Learned estimates of DFT results for real and hypothetical materials

Formula, Space group, Functional, Compression modulus [GPa]
La2AsS, R-3m, ML-r2SCAN+rVV10, 79